Output of a DFT surrogate for real and hypothetical materials (not simulated directly)

We ran ML-DFT-r2SCAN on SrMg2AlGaGe2S (I4/mmm) and found that its Debye sound velocity vD is 3.35 km/s.

When MgCr2(PO4)2 (C2/c) is calculated with ML-r²SCAN+U, the splitting between the lowest CB and the next like-spin CB is 0.01 eV.